Surrogate-model predictions for known or invented materials (not simulated directly)

[ML-r2SCAN+rVV10] Mn23Cs27N3Co3S in P1: electron effective mass = 2.0 m0
[ML-r2SCAN+rVV10] C9H5BrN2OSe in P-1: electron effective mass = 5 m0
[ML-r2SCAN+rVV10] PbS2O5 in C2/c: electron effective mass = 1.4 m0
[ML-r2SCAN+rVV10] Li3Ag9Te4S2 in C2/c: electron effective mass = 0.16 m0
[ML-HSE06 with spin-orbit coupling where it matters, over all directions] ordered In1.5Al0.5S3 in Cmc21: electron effective mass = 0.26 m0
[ML-r2SCAN+rVV10] AgNaKAsBr6 in R3: electron effective mass = 0.6 m0
[ML-DFT (r2SCAN)] Hf2Rb4B7N7F12 in P3: electron effective mass = 1.6 m0
[ML-DFT (r2SCAN)] Ca6N3HI2 in P-3m1: electron effective mass = 1.0 m0
[ML-DFT (r2SCAN)] Li5InF8 in I-4: electron effective mass = 0.8 m0
[ML-DFT (r2SCAN)] BiCl2·2H2O in C2/c: electron effective mass = 1.1 m0
[ML-DFT (r2SCAN)] MgCdS2 in P3m1: electron effective mass = 0.23 m0
[ML-DFT (r2SCAN)] NiSrGe2O6 in C2/c: electron effective mass = 0.4 m0
[ML-r2SCAN+U] Sr3ZnCoO6 in C2/c: electron effective mass = 13 m0
[ML-DFT (r2SCAN)] SnLi4P6O19 in P21/m: electron effective mass = 1.1 m0
[ML-DFT (r2SCAN)] LiCrSe2O6 in P3: electron effective mass = 3 m0
[ML-DFT (r2SCAN)] Al2PbO4 in Ama2: electron effective mass = 1.0 m0
[ML-r2SCAN+U] Pd3NiO6 in R3: electron effective mass = 1.8 m0
[ML-r2SCAN+U] USr2Rb3O6 in C2/m: electron effective mass = 2.7 m0
[ML-r2SCAN+rVV10] NbTaO2NF3 in Pnma: electron effective mass = 0.9 m0
[ML-r2SCAN+U] Na2UTeO6 in P1: electron effective mass = 21 m0
[ML-r2SCAN+rVV10] IrYS4 in C2/c: electron effective mass = 0.9 m0
[ML-r2SCAN+U] PbFe2(SO3)4 in R3: electron effective mass = 26 m0
[ML-r2SCAN+U] NiSrSO6 in P312: electron effective mass = 3 m0
[ML-DFT (r2SCAN)] LiBi3O4Cl2 in Amm2: electron effective mass = 0.5 m0
[ML-r2SCAN+rVV10] AlSO2F3 in P-1: electron effective mass = 5 m0
[ML-r2SCAN+U] PuZnBa2O6 in Fm-3m: electron effective mass = 16 m0
[ML-r2SCAN+U+rVV10] Sr4Ba4SeS3O4 in Pca21: electron effective mass = 0.5 m0
[ML-r2SCAN+rVV10] CsRbGa2Cl8 in R-3: electron effective mass = 0.6 m0
[ML-DFT (r2SCAN)] Fr2ZrNb2O2F13 in P1: electron effective mass = 46 m0
[ML-r2SCAN+rVV10] C8H8KGd3O3 in P-1: electron effective mass = 15 m0
[ML-r2SCAN+rVV10] PtAgIO6 in P-31c: electron effective mass = 0.7 m0
[ML-r2SCAN+rVV10] CeLaNa2Se4 in P2/m: electron effective mass = 8 m0